Estimates, from a fitted model

Recall: the ML-estimated refractive index of Ba0.1104Pb0.4416Cd0.273Sr0.175F2 is 1.66.
The material of interest, Na3Rb3Al2F12, has an ML-estimated index of refraction of 1.3.
The reference value for the ML-estimated refractive index of IF is 2.1.
We note that In0.79Ga0.21N has an ML-estimated refractive index of 2.62.
Likewise, Cu3Al2Si6O18 possesses an ML-estimated refractive index of 1.6.